| compound | functional | remark | Schottky barrier to the conduction band [eV] |
|---|---|---|---|
| Ag<sub>3</sub>Sn–Si(111) interface | ML-r2SCAN with HSE06 band edges | this method failed a lab check | 0.7 |
| LaC<sub>2</sub>–Ge(111) interface | ML-r2SCAN with HSE06 band edges | this method failed a lab check | 0.4 |
| HfNi<sub>2</sub>Si<sub>2</sub>–β-Ga<sub>2</sub>O<sub>3</sub>(010) interface | ML-r2SCAN with HSE06 band edges | this method failed a lab check | 0.2 |
| PdGa5 on SiGe(001) | ML-r2SCAN with HSE06 band edges | this method failed a lab check | 0.8 |
| ScAs on ZnO(000-1) | ML-r2SCAN with HSE06 band edges | this method failed a lab check | 0.2 |
| Zr6FeAl2 on Ge(001) | ML-r2SCAN with HSE06 band edges | this method failed a lab check | 0.4 |
| VNi<sub>2</sub>Ga–Si(110) interface, with As segregated at the interface | ML-r2SCAN with HSE06 band edges | this method failed a lab check | 0.3 |
| CoSi on SiGe(110) | ML-r2SCAN with HSE06 band edges | this method failed a lab check | 0.7 |
| Hf<sub>2</sub>Au–InP(001) interface | ML-r2SCAN with HSE06 band edges | this method failed a lab check | 0.3 |
| ZrNi<sub>2</sub>Si<sub>2</sub>–ZnSe(001) interface | ML-r2SCAN with HSE06 band edges | this method failed a lab check | 1.2 |
| ScAu–AlGaN<sub>2</sub>(10-10) interface | ML-r2SCAN with HSE06 band edges | this method failed a lab check | 1.5 |
| ZrAl<sub>3</sub>–β-Ga<sub>2</sub>O<sub>3</sub>(001) interface | ML-r2SCAN with HSE06 band edges | this method failed a lab check | -0.1 |
| Nb<sub>6</sub>C<sub>5</sub>–Ge(110) interface | ML-r2SCAN with HSE06 band edges | this method failed a lab check | 0.5 |
| Mo<sub>5</sub>Si<sub>3</sub>–AlGaSb<sub>2</sub>(110) interface | ML-r2SCAN with HSE06 band edges | this method failed a lab check | 0.4 |
| Pd<sub>5</sub>In<sub>3</sub>–Si(110) interface | ML-r2SCAN with HSE06 band edges | this method failed a lab check | 0.6 |
| Cr3Si on AlGaAs2(110) | ML-r2SCAN with HSE06 band edges | this method failed a lab check | 0.7 |
| LaIr2 on H-terminated diamond(001) | ML-r2SCAN with HSE06 band edges | this method failed a lab check | 3.4 |
| Pd<sub>2</sub>Si–4H-SiC(000-1) interface | ML-r2SCAN with HSE06 band edges | this method failed a lab check | 1.3 |
| PtSn<sub>2</sub>–GaAs(110) interface | ML-r2SCAN with HSE06 band edges | this method failed a lab check | 0.8 |
| Cr<sub>3</sub>Ga–Si(001) interface, with Ir segregated at the interface | ML-r2SCAN with HSE06 band edges | this method failed a lab check | 0.6 |
| TiOs–SiGe(110) interface | ML-r2SCAN with HSE06 band edges | this method failed a lab check | 0.5 |
| Ta2Si on In2AsP(001) | ML-r2SCAN with HSE06 band edges | this method failed a lab check | 0.0 |
| Ni<sub>3</sub>B–Ge(111) interface | ML-r2SCAN with HSE06 band edges | this method failed a lab check | 0.6 |
| TiSi–H-terminated diamond(110) interface | ML-r2SCAN with HSE06 band edges | this method failed a lab check | 4.9 |
| V<sub>3</sub>Si–3C-SiC(001) interface | ML-r2SCAN with HSE06 band edges | this method failed a lab check | 0.3 |
| TiAl2 on O-terminated diamond(001) | ML-r2SCAN with HSE06 band edges | this method failed a lab check | 3.0 |
| ReSi–AlGaAs<sub>2</sub>(001) interface | ML-r2SCAN with HSE06 band edges | this method failed a lab check | 1.0 |
| LaOs<sub>2</sub>–AlN(0001) interface | ML-r2SCAN with HSE06 band edges | this method failed a lab check | 2.6 |
| PtSn2 on SiGe(110) | ML-r2SCAN with HSE06 band edges | this method failed a lab check | 0.8 |
| TaIr–In<sub>2</sub>AsP(001) interface | ML-r2SCAN with HSE06 band edges | this method failed a lab check | 0.0 |
| RhO<sub>2</sub>–6H-SiC(0001) interface | ML-r2SCAN with HSE06 band edges | this method failed a lab check | 1.6 |
| Fe<sub>5</sub>Si<sub>3</sub>–Si(111) interface, with Cl segregated at the interface | ML-r2SCAN with HSE06 band edges | this method failed a lab check | 0.5 |